Machine-learning estimates, not calculations

| crystal | theory | remark | work of separation [J/m²] |
|---|---|---|---|
| hexagonal Pt₂B(101̄0)/orthorhombic FeP₂(001) | ML-predicted r2SCAN+rVV10 | this method failed a lab check: work of separation | 3.1 |
| Fm-3m Co(110) on R-3m BaSiF6(10-10) | ML-predicted r2SCAN+rVV10 | this method failed a lab check: work of separation | 0.3 |
| P6222 NbSi2(10-10) on P21/m V2O5(001) | ML-predicted r2SCAN+rVV10 | this method failed a lab check: work of separation | 2.6 |
| rhombohedral MoB₂(101̄4)/cubic LaRu₂(100) | ML-predicted r2SCAN+rVV10 | - | 3.6 |
| hexagonal BaAg₅(101̄0)/hexagonal AlB₂(101̄2) | ML-predicted r2SCAN+rVV10 | - | 1.7 |
| cubic YSe(100)/cubic CaTe(100) | ML-predicted r2SCAN+rVV10 | this method failed a lab check: work of separation | 0.4 |
| tetragonal Zr₂Ni(110)/cubic TaIr₃(100) | ML-predicted r2SCAN+rVV10 | - | 5.7 |
| Zr(0001) coating on Ta-ended tungsten carbide-type TaN(101̄2) | ML-predicted r2SCAN+rVV10 | this method has passed no lab check, and failed one on pairs that react | 3.9 |
| B1 KF(100)/spinel ZnCr₂O₄(100) | ML-predicted r2SCAN+rVV10 | - | 0.8 |
| P63/mmc Zr3Al3C5(0001) on Im-3m Li(111) | ML-predicted r2SCAN+rVV10 | - | 1.5 |
| hexagonal MoC(101̄0)/orthorhombic Al₄CO₄(010) | ML-predicted r2SCAN+rVV10 | this method failed a lab check: work of separation | 1.4 |
| In(101) on CaTiO3(100) (orthorhombic perovskite structure) | ML-predicted r2SCAN+rVV10 | this method failed a lab check: a work of adhesion's change between two substrates | 0.6 |